Estimates for ideal, clean interfaces

{"compound": "P4/mmm FePt(101) on P42/mnm TiO2(101)", "method": "ML-estimated r²SCAN+rVV10", "remark": "this method failed a lab check: work of separation", "work of separation [J/m²]": 1.74}
{"compound": "Fm-3m ZrB12(100) on Fd-3m MgIn2S4(100)", "method": "ML-estimated r²SCAN+rVV10", "remark": "this method failed a lab check: work of separation", "work of separation [J/m²]": 1.5}